Estimates for ideal, clean interfaces

According to estimated r2SCAN+rVV10, Ni(111) on SrO-ended SrTiO3(001) (cubic perovskite structure) (remark: this method failed a lab check: a work of adhesion's change between two substrates) has an interfacial cleavage energy of 1.09 J m-2.